According to ML-r²SCAN0, CaAl₂ZnCo₂O₈ in C2 has a total (electronic + ionic) dielectric constant of 9.7.
At the ML-r²SCAN and r²SCAN+rVV10 level, In₂Te₂Se in Cc shows a total (electronic + ionic) dielectric constant of 12.1.
According to ML-r²SCAN+U and HSE06, FeCrIO₆ in P4₂nm has a total (electronic + ionic) dielectric constant of 13.3.
According to ML-r²SCANh, CdIn₁₈P₁₈S in P1 has a total (electronic + ionic) dielectric constant of 11.8.
At the ML-r²SCAN level, ZrSb(PO₄)₃ in Cmcm shows a total (electronic + ionic) dielectric constant of 7.8.
According to ML-r²SCAN and r²SCAN+rVV10, RbYS₂ in P3̄m1 has a total (electronic + ionic) dielectric constant of 10.7.
At the ML-r²SCAN level, ordered ZnGe₀.₅Si₀.₅N₂ in Pmn2₁ shows a total (electronic + ionic) dielectric constant of 9.6.
According to ML-r²SCANh, Zn₂SiSe₄ in I4̄ has a total (electronic + ionic) dielectric constant of 9.1.
According to ML-r²SCAN+rVV10, C16H15N3O4 in P-1 has a total (electronic + ionic) dielectric constant of 4.28.
According to ML-r²SCAN, LaAlPbCO₃ in P1̄ has a total (electronic + ionic) dielectric constant of 19.2.
At the ML-r²SCAN and r²SCAN+rVV10 level, MgMoTeO6 in P21212 shows a total (electronic + ionic) dielectric constant of 14.2.
At the ML-r²SCAN+U, with HSE06's ε∞ level, NaCrTiO₄ in Imma shows a total (electronic + ionic) dielectric constant of 24.7.